Estimates for ideal, clean interfaces

Crystal & Method & Interfacial work of separation [J m-2] \\
\hline
cubic ZnS (111)A/trigonal Ag$_{2}$BaS$_{2}$ (0001) junction & ML-predicted r2SCAN+rVV10 & 0.6 \\
Pnma Ni2Ge(101) on Pnma PtSi(100) & ML-predicted r2SCAN+rVV10 & 3.2 \\